Surrogate-model predictions

Task: estimate the ML-HSE06 result for Na on the Hf sublattice and Si occupying one Hf site on neighbouring sites in Hf0.5Zr0.5O2 in hafnia's polar orthorhombic form, with Hf and Zr in alternate (001) planes.
Answer: reaction energy gain for Na_Hf(0) + Si_Hf(+1) → Na_Hf–Si_Hf(+1) 1.19 eV

Q: What does estimated r2SCAN give for Ca interstitial, q = +2 in cubic BN?
A: The long-range migration barrier is 2.07 eV.